HgBe$_2$Se$_3$ (Cc, #9) / ML-r²SCAN and r²SCAN+rVV10 / static relative permittivity: 11.6
Sr$_2$ZnAlSn$_4$ (P2/c, #13) / ML-r²SCAN / estimated band gap: 0.00 eV
MnFe2Sn3 (P4/mmm), (103) surface / ML-RPBE / E$_{ads}$(O) from RPBE: -0.26 eV
a-Ga$_2$O$_3$–La$_2$O$_3$–SiO$_2$ (49.6 mol% Ga$_2$O$_3$, 21.4 mol% La$_2$O$_3$, 29.1 mol% SiO$_2$) / ML-r²SCAN (remark: a learned potential made the glass) / form. energy: -2.79 eV atom⁻¹
ordered In$_{0.75}$Ga$_{0.25}$N (P6$_3$mc, #186), nitrogen–indium anti-site defect pair, charge: 0 / ML-r²SCAN / energy cost of swapping two nearby atoms: 6.96 eV
ZrZn$_2$ contact on Ga$_2$AsSb(001) / ML-r²SCAN / interfacial energy: 0.21 J m-2
PbS (Fm$\bar{3}$m, #225), Cu$_{Pb}$, optimal growth conditions for forming the defect / ML-r²SCAN+rVV10 with HSE06 band edges (remark: further charges may be stable) / formation energy (E$_F$ = E$_g$/2): 0.48 eV
Ni6FeO7 (P63/mmc) / ML-r²SCAN+U / heat of formation: -1.21 eV atom⁻¹
I in Pt at 700 K / ML-r²SCAN / GB segregation free energy: -1.00 eV
amorphous As13Si21Ga9Te49Se8 / an ML model of a learned potential / density: 4.50 g cm⁻³
ErSi on CdS(10-10) / ML-r²SCAN / interfacial energy: -1.25 J m-2
GaLaF6 (Imm2), (100) surface, from the bulk band edges / ML-r²SCAN / ionisation energy: 10.20 eV
Hf$_3$Te (210) (I$\bar{4}$, #82) / an ML model of the study of adsorption in HSE06+D4 (starting from r²SCAN's structures) / energy of adsorption of sulfur from D4-corrected HSE06: -3.72 eV
a-Si$_{0.62}$Mg$_{0.38}$O$_{1.16}$N$_{0.31}$ / ML-r²SCAN+rVV10 (remark: a learned potential made the glass) / density: 2.77 g cm⁻³
GaVO$_4$ (Cmcm, #63), N$_{O}$ / ML-HSE (remark: further charges may be stable) / charge-state transition level (+/0) referenced to the VBM: 1.01 eV
AlSc7In2Sb2 (C2/m) / ML-r²SCAN / plasma energy: 1.76 eV